# Estimates from a network trained on simulations (not first-principles results)

a-SiScSrOxNy (Si:Sc:Sr = 48:36:16, O:N = 65:35); ML-r²SCAN (remark: a learned potential made the glass); formation energy E_f -2.58 eV/atom